These calculated values have been blurred a little, so none is exact

| Formula | Case | Theory | Binding energy Eb (EF = Ev + Eg/2, positive if bound) [eV] |
|---|---|---|---|
| monoclinic hafnium dioxide | nearest-neighbor W_Hf–H_i pair | approximate HSE06 | -0.54 |